Estimates, from a fitted model

For each compound: ML-estimated Debye temperature [K]; ML-estimated Young's modulus [gigapascals]; ML-estimated total thermal conductivity [W/(m K)]; ML-estimated atomic volume Ω [Å³ per atom]
Mn3Ge2Se6 | 196 47.4 2.7 23.2
CeCo4As12 | 405 202 5.4 17.05
Cl2O5 | 206 18.0 2.2 15.87
YbCoAs | 258 130 4.3 17.07
YCs2.1Rb0.9Cl6 | 166 22.1 0.72 35.8
Dy3CdSnSb5 | 222 81 9 27.0
Li3Ce2Ge5 | 297 94 1.9 19.90
Sr2CdTe0.4W0.6O6 | 372 135 1.6 13.67